Machine-learning estimates, not calculations

Crystal & Symmetry & Case & Functional & Remark & Result \\
\hline
sphalerite ZnSe & - & La-on-Zn substitution immediately neighbouring interstitial Zn & surrogate HSE06 & shallow levels aren't counted & +3/+1 transition level relative to the CBM (downward) 0.84 eV \\
C-type Y2O3 & - & one Cl atom in an interstitial position and a single H interstitial on neighbouring sites & surrogate HSE06 & shallow levels aren't counted & 0/-2 level below the conduction band minimum 1.75 eV \\
HfZrO4 & Pc & nearest-neighbor pair of a Ta_Hf substitution and sulfur in place of one oxygen atom, an ordered alloy & estimated HSE06 & shallow levels aren't counted & ε(+1/0) measured down from the conduction band edge 1.05 eV \\
alpha-quartz SiO2 & P3221 & C_O-P_O complex & ML-predicted HSE06 & shallow levels aren't counted & energy of the +2/+1 transition below the conduction band bottom 6.36 eV \\
monoclinic ZrO2 & - & V_Zr-Cu_i complex & surrogate HSE06 & shallow levels aren't counted & ε(-2/-3) measured down from the conduction band edge 1.7 eV \\
bixbyite In2O3 & - & Cd_In-Li_In complex & ML-HSE06 & shallow levels aren't counted & transition level below conduction band (-1/-2) 0.96 eV \\
zinc-blende AlAs & - & C_Al substitution next to a F atom at an interstitial site & surrogate HSE06 & shallow levels aren't counted & E_C − ε(0/-2) 0 eV \\
3C-SiC & - & B_C substitution paired with interstitial copper & ML-HSE06 & shallow levels aren't counted & depth of the +1/0 level below the CBM 1.92 eV \\
α-Al2O3 & - & complex of fluorine substituting for oxygen and a Fe_Al substitution & ML-predicted HSE06 & shallow levels aren't counted & energy of the +2/+1 transition below the conduction band bottom 7.48 eV \\
rutile (TiO2) & - & complex of one Ge atom in place of a host Ti atom and H at an interstitial site at nearest-neighbour separation & ML-HSE06 & shallow levels aren't counted & charge transition level (+1/0) below the conduction band minimum 0.18 eV \\
CuAu-I ordered InGaAs2 & P-4m2 & B_Ga-Re_Ga pair, an ordered alloy & ML-estimated HSE06 & shallow levels aren't counted & +1/0 level below the conduction band minimum 0.19 eV \\
zinc-blende GaP & F-43m & W on Ga's site next to interstitial H & ML-HSE06 & shallow levels aren't counted & energy of the +2/+1 transition below the conduction band bottom 1.87 eV \\